Estimated by a model fitted to DFT

C2/m BiSe2(100) on R-3m NaInSe2(10-14) by ML-estimated r2SCAN+rVV10 -> work of separation (WoS) 0.51 J m⁻²